ML-r2SCAN+rVV10 gives the cubic MgS(100)/hexagonal MoP(0001) interface (remark: this method failed a lab check) a work of separation of 2.06 J/m². ML-DFT-r2SCAN predicts that a neutral Hf monovacancy in rhombohedral HfNbCN (space group R3m) (hafnium chemical potential at its upper limit) has a defect formation energy of 3.64 eV. ML-r2SCAN+U+rVV10 predicts that tetragonal Mg7NiO8 (space group P4/mmm) has a mean electron mass of 8.8 electron masses. ML-DFT-r2SCAN gives trigonal ThSc8Tc9N12 (space group P-3m1) a resistivity at 300 K of 40.0 μΩ cm. ML-DFT-r2SCAN predicts that HfNbV4 (space group F-43m) has a predicted band gap of 0.00 eV. ML-DFT-r2SCAN gives rhombohedral CsErP4O12 (space group R-3m) (temp. 300 K) an isotopically pure lattice thermal conductivity of 1.20 W/(m K). ML-r2SCAN+rVV10 predicts that Zr0.63Si0.27Y0.1O0.86N0.73 glass (remark: a learned potential made the glass) has a density of 4.92 g/cm³. an ML model of the study of adsorption in HSE06+D4 (starting from r2SCAN's structures) predicts that trigonal Zr2Pt3Ga5 (120) (space group P-3) has an adsorption energy of F by HSE06+D4 of -1.96 eV. ML-r2SCAN+rVV10 predicts that monoclinic La4CSe2O (space group P2/m) has a plasma frequency of 3.06 eV. ML-r2SCAN+U predicts that rhombohedral LiTiMnAgO4 (space group R3m) (remark: without LO-TO splitting) has a top optical phonon of 684 cm⁻¹. ML-r2SCAN, quasi-harmonic to first order predicts that orthorhombic Mg2Au8Ga (space group Immm) has a mean linear thermal expansion at 300 K by r2SCAN of 18.2 10⁻⁶/K. an ML model of an optimally tuned hybrid with spin-orbit coupling predicts that MgCd7Ni16O24 (space group P63/mmc) has a predicted band gap of 2.71 eV. ML-DFT-r2SCAN gives FeN (space group P-6m2) a resistivity at 300 K of 38.4 μΩ cm. ML-DFT-HSE06 predicts that trigonal BaMg5P4 (space group P-3m1) has an electronic permittivity of 7.49. ML-r2SCAN+rVV10 gives orthorhombic Ba2Na2ZnHg3 (space group Cmmm) a bulk modulus of 24.0 GPa. ML-r2SCAN0 predicts that triclinic FrBHf3O8 (space group P1) has a predicted band gap of 6.98 eV. ML-r2SCAN+rVV10 with HSE06 band edges gives Fm-3m Pt(111) on Pm-3m BaZrO3(110) (remark: this method failed a lab check) an electron barrier of 1.88 eV. ML-DFT-r2SCAN predicts that trigonal Ca2Zn2AlON3 (01-13) (space group P3m1) has a surface energy of 1.32 J/m². ML-DFT-r2SCAN gives trigonal YReSi2Ge2 (space group P-3m1) a bulk modulus of 127 GPa. ML-r2SCAN+rVV10 with HSE06 band edges predicts that WO3(−101) with a Cd(0001) overlayer has an electron barrier of 0.09 eV. ML-r2SCAN+rVV10 gives amorphous As7Se85Te8 (remark: a learned potential made the glass) a formation energy of 0.09 eV/atom. ML-r2SCAN with HSE06's shift gives amorphous Si69Zr18B13 oxynitride with 32% N (remark: a learned potential made the glass; this method failed a lab check) a predicted Tauc gap of 4.12 eV. ML-DFT-r2SCAN predicts that B2O3-Al2O3-TiO2 glass (27.2 mol% Al2O3 and 24.6 mol% TiO2, balance B2O3) (remark: a learned potential made the glass) has a static dielectric constant of 6.48. ML-DFT-r2SCAN predicts that Si0.54Zr0.25Al0.21O1.15N0.49 glass (remark: a learned potential made the glass) has a static dielectric constant of 10.1.